Machine-learning estimates, not calculations

Task: estimate the ML-estimated r2SCAN+rVV10 result for P4/mmm FePt(001) on P63/mmc Hf(10-10).
Answer: work of separation 5.25 J m-2

Task: estimate the ML-estimated r2SCAN+rVV10 result for the TiTc(111) [Pm-3m]/HfB<sub>2</sub>(10-11) [P6/mmm] interface.
Answer: work of separation 4.58 J m-2

Task: estimate the ML-estimated r2SCAN+rVV10 result for the Er(10-10) [P6<sub>3</sub>/mmc]/BaO(100) [Fm-3m] interface (remark: this method failed a lab check: work of separation).
Answer: work of separation 1.24 J m-2

Q: What does ML-estimated r2SCAN+rVV10 give for the NbGa<sub>3</sub>(112) [I4/mmm]/Sb(01-15) [R-3m] interface?
A: The work of separation is 1.05 J m-2.

Q: What does ML-estimated r2SCAN+rVV10 give for the CuAu<sub>3</sub>(100) [Pm-3m]/HfRu(100) [Pm-3m] interface?
A: The work of separation is 4.09 J m-2.

Task: estimate the ML-estimated r2SCAN+rVV10 result for Pnma TiSi(001) on I4/mmm Bi2O2Se(112) (remark: this method failed a lab check: work of separation).
Answer: work of separation 1.64 J m-2

Q: What does ML-estimated r2SCAN+rVV10 give for the ZrC(100) [Fm-3m]/SmRh(110) [Pm-3m] interface?
A: The work of separation is 2.55 J m-2.

Q: What does ML-estimated r2SCAN+rVV10 give for the TmAu(111) [Pm-3m]/Sr(0001) [P6<sub>3</sub>/mmc] interface?
A: The work of separation is 1.69 J m-2.

Task: estimate the ML-estimated r2SCAN+rVV10 result for the Pt<sub>3</sub>Ge(112) [I4/mcm]/CdP<sub>2</sub>(100) [Pna2<sub>1</sub>] interface (remark: this method failed a lab check: work of separation).
Answer: work of separation 1.75 J m-2

Task: estimate the ML-estimated r2SCAN+rVV10 result for I4/m Ti5Se4(100) on P63/mmc PtSb(10-10).
Answer: work of separation 0.6 J m-2

Q: What does ML-estimated r2SCAN+rVV10 give for P63/mmc Pt2Si3(0001) on I4/mmm In(001)?
A: The work of separation is 1.92 J m-2.

Q: What does ML-estimated r2SCAN+rVV10 give for In(101) on a PbO(001) substrate (remark: this method failed a lab check: a work of adhesion's change between two substrates)?
A: The work of separation is 0.39 J m-2.

Q: What does ML-estimated r2SCAN+rVV10 give for the HfB<sub>12</sub>(110) [Fm-3m]/C(110) [Fd-3m] interface (remark: this method failed a lab check: work of separation)?
A: The work of separation is 5.43 J m-2.

Q: What does ML-estimated r2SCAN+rVV10 give for the Fe<sub>3</sub>O<sub>4</sub>(100) [Fd-3m]/GeTe(100) [Fm-3m] interface (remark: this method failed a lab check: work of separation)?
A: The work of separation is 1.07 J m-2.

Q: What does ML-estimated r2SCAN+rVV10 give for I4/mcm Hf2Ge(112) on Im-3m Li(100)?
A: The work of separation is 1.88 J m-2.

Task: estimate the ML-estimated r2SCAN+rVV10 result for CuPd(110) on a Pd<sub>2</sub>Si(11−21) substrate (remark: this method has passed no lab check, and failed one on pairs that react).
Answer: work of separation 3.25 J m-2